Predictions of a model fitted to DFT for known or invented materials:

Sr(SON)2 (space group C2/c) | ML-DFT (r2SCAN) (remark: without LO-TO splitting) | maximum zone-center phonon frequency (no LO-TO splitting): 1736 cm⁻¹